Surrogate-model predictions

1. diamond-cubic Ge in Fd-3m, Be_Ge-S_Ge complex: ML-predicted HSE06 binding energy (positive if they attract) (between neutral defects) 2.16 eV
2. polar orthorhombic HfO2, Al on Hf's site next to Lu on Hf's site: ML-HSE06 (remark: shallow levels aren't counted) transition level above valence band (+1/0) 0.5 eV
3. LiTaO3 in R3c, Mn migration by the interstitial mechanism, rhombohedral, charge +3: estimated r2SCAN hopping barrier for long-range diffusion 1.55 eV
4. BN in P63/mmc, Se migration by the interstitial mechanism, hexagonal, charge 0: surrogate HSE06 rate-limiting migration barrier 0.18 eV
5. 2H-WSe2, Ga_W-Ge_W pair: ML-estimated HSE06 binding energy (positive if they attract) (Ga_W(-2) + Ge_W(-1) → Ga_W–Ge_W(-3)) -0.5 eV
6. β-Ga2O3, Sc at a site normally held by Ga as a nearest neighbour of the Cu interstitial: ML-HSE06 (remark: shallow levels aren't counted) transition level above valence band (+1/-1) 4.06 eV
7. HfSiO4 in I41/amd, Zn on Hf's site next to interstitial F: estimated HSE06 (remark: shallow levels aren't counted) transition level above valence band (-2/-3) 2.87 eV
8. GeO2 in P3121, migration of interstitial Fe, α-quartz, charge 0: ML-estimated HSE06 rate-limiting migration barrier 0.38 eV
9. alpha-Al2O3, Na_Al substitution paired with Sr in place of one Al atom: ML-estimated HSE06 binding energy evaluated at the conduction band's bottom -0.53 eV
10. rutile SnO2, nearest-neighbour pair of substitutional Se on the O site and one Fe atom in place of a host Sn atom: surrogate HSE06 (remark: shallow levels aren't counted) ε(+2/+1) above the valence band maximum 1.23 eV
11. cuprite Cu2O, interstitially diffusing As carrying total charge +1: estimated r2SCAN migration energy 0.71 eV
12. In2O3, Mn_In–V_In pair [-1], bixbyite: ML-predicted HSE06 kinetic barrier to long-range diffusion 2.68 eV
13. zinc-blende AlAs, Ga_Al substitution paired with a vacant As site: estimated HSE06 binding energy for E_F pinned at mid-gap 0.52 eV
14. wurtzite GaN, Li at an interstitial site and Nb at a site normally held by Ga side by side: ML-HSE06 defect-pair binding energy for Nb_Ga(0) + Li_i(+1) → Nb_Ga–Li_i(+1) 0.27 eV
15. A-type La2O3, P on the La sublattice immediately neighbouring one Si atom in place of a host La atom: ML-predicted HSE06 (remark: shallow levels aren't counted) +3/+1 thermodynamic level (from VBM) 3.65 eV
16. diamond cubic Si in Fd-3m, O_i defect immediately neighbouring an extra Cu atom between lattice sites: estimated HSE06 association energy for Cu_i(0) + O_i(0) → Cu_i–O_i(0) 0.24 eV